Surrogate-model predictions

Calculations on Fd-3m Bi2Ru2O7(100) on P4/nmm HfSiS(001) with ML-r2SCAN+rVV10 yield a work of separation W_sep of 1.2 J/m². With ML-r2SCAN+rVV10, we obtain for a trigonal Ti2O(10-10)/orthorhombic Te2SO7(010) junction (remark: this method failed a lab check: work of separation) a work of separation W_sep of 1.4 J/m².